Estimates for ideal, clean interfaces

I-42d CuInSe2(103) on P63/mmc MgMoN2(10-10)
functional: ML-r²SCAN+rVV10
work of separation: 1.48 J/m2

R-3c Zr3O(11-23) on Fm-3m ErSb(100)
functional: ML-r²SCAN+rVV10
work of separation: 2.39 J/m2

MnO2(100) covered by Ru2B3(10-12)
functional: ML-r²SCAN+rVV10
remark: this method failed a lab check: work of separation
work of separation: 2.71 J/m2

Al2O3(100) (β-gallia type)–Ce(111) interface
functional: ML-r²SCAN+rVV10
remark: this method failed a lab check: a work of adhesion's change between two substrates
work of separation: 1.03 J/m2